At the ML-r2SCAN+U+rVV10 shifted to the HSE06 gap level, triclinic C9H10NiO9 [P-1, triclinic] shows a birefringence at long wavelengths of 0.37.
According to ML-r2SCAN, La23Zn6Ga16Ag14 [Imm2] has an interband ε2 (2 eV) of 20.9.
At the ML-r2SCAN+rVV10 level, TiSi-terminated Ti5Si3(0001) with a Ru(0001) overlayer (remark: this method failed a lab check) shows a work of adhesion (at most twice the metal's surface energy) of 4.75 J/m².
According to ML-r2SCAN, triclinic Ba5CuGe2As2O13 [P-1, triclinic] has a reflectance below the gap of 0.104.
At the ML-r2SCAN level, Yb2Nb13Zn2In2Pd2 [Pnma] shows a daylight through a 10 nm film of 18.1 %.
According to ML-r2SCAN, monoclinic Be3Al2N4 [C2/c, monoclinic] (at a temperature of 300 K) has an isochoric heat capacity of 2.79 MJ/(m³ K).
According to ML-r2SCAN, rhombohedral LaPt4Al3 [R-3m, rhombohedral] has a reflectance (dip in reflectance) of 45.9 %.
According to ML-r2SCAN+rVV10, triclinic RhC3NH8Cl2 [P-1, triclinic] has a hole density of states mass of 10.6 m_e.
According to ML-r2SCAN, orthorhombic Hf2B3C [Pmm2, orthorhombic] has a reflectance (650 nm) of 48.4 %.
At the ML-r2SCAN shifted to the HSE06 gap level, Li3Ba2TcO6 [C2/m] shows an estimated onset above band gap of 0.081 eV.
At the ML-HSE06 level, Zr_Ho in trigonal LiHoCdP2 [P3m1, trigonal] (remark: further charges may be stable; 4f levels left out) shows a transition level below conduction band (0/-1) of 0.01 eV.
At the ML-r2SCAN+rVV10 shifted to the HSE06 gap level, Ba3PtSe2 [Immm] shows a refractive index at 589 nm (along c) of 2.81.